Estimated by a model fitted to DFT

We ran ML-estimated r2SCAN+rVV10 on NdMg₂(110) [Fd3̄m] on a CsCuO(100) [Cmcm] substrate (remark: this method failed a lab check: work of separation) and found that its work of separation is 1.03 J/m². When Ti₂AlN(101̄0) [P6₃/mmc] on a Zr(101̄0) [P6₃/mmc] substrate is calculated with ML-estimated r2SCAN+rVV10, the work of separation is 2.83 J/m². When KAuO₂(010) [Pmmm] on an AgAlO₂(101̄0) [P6₃/mmc] substrate is calculated with ML-estimated r2SCAN+rVV10, the work of separation is 0.39 J/m². We ran ML-estimated r2SCAN+rVV10 on Fd-3m Bi2Ru2O7(111) on P63/mmc Pm(0001) and found that its work of separation is 4.45 J/m². When Ti₅Si₃(101̄0) [P6₃/mcm] on a ZnSnSb₂(110) [I4̄2d] substrate is calculated with ML-estimated r2SCAN+rVV10 (remark: this method failed a lab check: work of separation), the work of separation is 2.33 J/m². We ran ML-estimated r2SCAN+rVV10 on ScPt(110) [Pm3̄m] on a MgH₂(110) [P4₂/mnm] substrate (remark: this method failed a lab check: work of separation) and found that its work of separation is 1.51 J/m². When LaRh₂(100) [Fd3̄m] on a Cu₂ZnGeS₄(001) [I4̄2m] substrate is calculated with ML-estimated r2SCAN+rVV10 (remark: this method failed a lab check: work of separation), the work of separation is 2.17 J/m². We ran ML-estimated r2SCAN+rVV10 on Pt(111) [Fm3̄m] on a LaAlO₃(110) [Pm3̄m] substrate (remark: this method failed a lab check: work of separation) and found that its work of separation is 1.49 J/m². When MgI₂(0001) [P3̄m1] on a BaSe₃(100) [P4̄2₁m] substrate is calculated with ML-estimated r2SCAN+rVV10, the work of separation is 0.2 J/m². We ran ML-estimated r2SCAN+rVV10 on P4/nmm LaCuOS(102) on Fd-3m Ge(100) and found that its work of separation is 1.03 J/m². When CoB(001) [Pnma] on a NbP(101) [I4₁md] substrate is calculated with ML-estimated r2SCAN+rVV10, the work of separation is 3.71 J/m². We ran ML-estimated r2SCAN+rVV10 on BaMg₂Sb₂(0001) [P3̄m1] on a Mg₂Sn(111) [Fm3̄m] substrate and found that its work of separation is 1.33 J/m². When Cu₃Al(001) [Pmmn] on a TmAu(110) [Pm3̄m] substrate is calculated with ML-estimated r2SCAN+rVV10, the work of separation is 2.68 J/m². We ran ML-estimated r2SCAN+rVV10 on Immm V3B4(110) on I41/amd Mo2N(001) and found that its work of separation is 4.53 J/m². When GeTe(112̄0) [R3m] on a KAuO₂(010) [Pmmm] substrate is calculated with ML-estimated r2SCAN+rVV10, the work of separation is 0.27 J/m². We ran ML-estimated r2SCAN+rVV10 on Ta(110)/Li₂O(110) (remark: this method failed a lab check: a work of adhesion's change between two substrates) and found that its work of separation is 2.05 J/m². When Pm-3m HoMg(110) on P42/n Hf3Ge(110) is calculated with ML-estimated r2SCAN+rVV10, the work of separation is 2.7 J/m². We ran ML-estimated r2SCAN+rVV10 on SrZrO₃(100) [Pm3̄m] on a Ba₂PbO₄(001) [I4/mmm] substrate and found that its work of separation is 2.57 J/m². When Ni₃S₂(101̄1) [R32] on a ZrSi(010) [Cmcm] substrate is calculated with ML-estimated r2SCAN+rVV10, the work of separation is 1.87 J/m². We ran ML-estimated r2SCAN+rVV10 on P63/mcm Sc5Si3(0001) on Fm-3m Pd(110) and found that its work of separation is 5.1 J/m². When F-43m BP(111)B on P63/mmc GaS(0001) is calculated with ML-estimated r2SCAN+rVV10, the work of separation is 0.24 J/m². We ran ML-estimated r2SCAN+rVV10 on In₂Ge₂O₇(010) [C2/m] on a ZrS₂(0001) [P3̄m1] substrate and found that its work of separation is 0.36 J/m². When YSi₂(001) [I4₁/amd] on a Co₂MnGe(110) [Fm3̄m] substrate is calculated with ML-estimated r2SCAN+rVV10, the work of separation is 3.34 J/m². We ran ML-estimated r2SCAN+rVV10 on Sr₃V₂O₈(0001) [R3̄m] on a NaCl(100) [Fm3̄m] substrate and found that its work of separation is 0.44 J/m². When Ni₃P(100) [I4̄] on a ScRh₃(100) [Pm3̄m] substrate is calculated with ML-estimated r2SCAN+rVV10, the work of separation is 3.93 J/m². When P-3m1 Tm2O2S(0001) on I41/a CaWO4(112) is calculated with ML-estimated r2SCAN+rVV10, the work of separation is 1.1 J/m². We ran ML-estimated r2SCAN+rVV10 on ZrRu(100) [Pm3̄m] on a V₃Sb(100) [Pm3̄n] substrate and found that its work of separation is 4.49 J/m². We ran ML-estimated r2SCAN+rVV10 on Li(110)/AlPO₄(101̄2) (remark: this method failed a lab check: a work of adhesion's change between two substrates) and found that its work of separation is 1.78 J/m². When NbN(101̄1) [P6̄m2] on a Li₂Te(111) [Fm3̄m] substrate is calculated with ML-estimated r2SCAN+rVV10 (remark: this method failed a lab check: work of separation), the work of separation is 1.56 J/m². When P-6m2 WC(10-10) on Pbcn MgTe2O5(010) is calculated with ML-estimated r2SCAN+rVV10 (remark: this method failed a lab check: work of separation), the work of separation is 0.83 J/m². We ran ML-estimated r2SCAN+rVV10 on Sn(110) [I4₁/amd] on a TmAu(110) [Pm3̄m] substrate and found that its work of separation is 1.93 J/m². We ran ML-estimated r2SCAN+rVV10 on Ba₂MgWO₆(111) [Fm3̄m] on a Ge(110) [Fd3̄m] substrate and found that its work of separation is 0.92 J/m².